| Compound | Symmetry | Method | Result |
|---|---|---|---|
| RuMo₆Ge | Pm3̄, #200 | ML-r²SCAN | E 312 GPa |
| Sn₂Y₅Zr | P4/mmm, #123 | ML-r²SCAN | lowest-energy plasmon 13.4 eV |
| TlCdICl2 | Cm | ML-r2SCAN+rVV10 shifted to the HSE06 gap | n(589 nm) 2.14 |
| BaCu(CO3)F2 | Pbcm | ML-r²SCAN | vibrational free energy at 50 K 78.1 meV per atom |